Approximate values from a learned model for known or invented materials (not simulated directly)

ML-r2SCAN+rVV10 predicts that Hf6ZnSb2 (P-62m) (remark: without LO-TO splitting) has a highest zone-center phonon frequency of 227 cm⁻¹.
ML-r2SCAN+rVV10 gives C26H30F4O9 (C2) a hole mass of 17.4 m_e.